ML estimates for known or invented materials (not calculations).

With ML-r2SCAN and r2SCAN+rVV10, we obtain for SeS (P3_221) a total (electronic + ionic) dielectric constant of 7.6.

With ML-r²SCAN, we obtain for ScRhO3 (Pnma) a total (electronic + ionic) dielectric constant of 21.8.

Calculations on Cs3AgF6 (I4/mmm) with ML-r²SCAN yield a total (electronic + ionic) dielectric constant of 7.2.

Calculations on GaTaO4 (P-1) with ML-r²SCAN yield a total (electronic + ionic) dielectric constant of 17.0.

Calculations on Eu6TeO12 (R-3) with ML-HSEsol yield a total (electronic + ionic) dielectric constant of 15.2.

With ML-r²SCAN, we obtain for NbAl3Pb2O9 (I-43m) a total (electronic + ionic) dielectric constant of 17.3.

With ML-r²SCAN, we obtain for RaTm2ZnO5 (Pnma) a total (electronic + ionic) dielectric constant of 18.6.

Calculations on AgCaRhF6 (P-31c) with ML-r²SCAN yield a total (electronic + ionic) dielectric constant of 5.92.

Calculations on CaAcGaTiO6 (P2_1/m) with ML-PBE0 yield a total (electronic + ionic) dielectric constant of 40.0.

Calculations on Cs6UGeSe3S4 (P-3m1) with ML-r2SCAN and r2SCAN+rVV10 yield a total (electronic + ionic) dielectric constant of 11.0.

With ML-r2SCAN and r2SCAN+rVV10, we obtain for C5H5Br3GaN (P2_1/c) a total (electronic + ionic) dielectric constant of 4.20.

With ML-r²SCAN, we obtain for Sc2AlF9 (P-3m1) a total (electronic + ionic) dielectric constant of 6.23.

With ML-r2SCAN and r2SCAN+rVV10, we obtain for ZnFe2Te3S (P1) a total (electronic + ionic) dielectric constant of 13.9.

Calculations on MgCa3Mn2O8 (P4mm) with ML-r2SCAN+U and HSE06 yield a total (electronic + ionic) dielectric constant of 21.2.

With ML-r2SCAN+U and HSE06, we obtain for Mg2GeTiO5 (Pnma) a total (electronic + ionic) dielectric constant of 17.2.

Calculations on BaGa2O2S2 (Cccm) with ML-r2SCAN and r2SCAN+rVV10 yield a total (electronic + ionic) dielectric constant of 9.2.

Calculations on LiBiSiS4 (P4/nnc) with ML-HSEsol yield a total (electronic + ionic) dielectric constant of 30.0.

Calculations on Al2P2O7F2 (P-1) with ML-r²SCAN yield a total (electronic + ionic) dielectric constant of 5.61.

With ML-r2SCAN and r2SCAN+rVV10, we obtain for Rb2SnAs2 (Ibam) a total (electronic + ionic) dielectric constant of 10.2.

With ML-r2SCAN, with HSE06's ε∞, we obtain for Gd2GeO5 (Pnma) a total (electronic + ionic) dielectric constant of 13.8.

Calculations on Mn2NiF9 (I4_1/a) with ML-r2SCAN+U and PBEsol+U yield a total (electronic + ionic) dielectric constant of 6.8.

With ML-r2SCAN and r2SCAN+rVV10, we obtain for Na2BiSbS4 (P-1) a total (electronic + ionic) dielectric constant of 36.6.

Calculations on Sr8Sb10O27 (R-3) with ML-r²SCAN yield a total (electronic + ionic) dielectric constant of 30.3.

Calculations on AlSiF7 (P2_1) with ML-r²SCAN yield a total (electronic + ionic) dielectric constant of 5.02.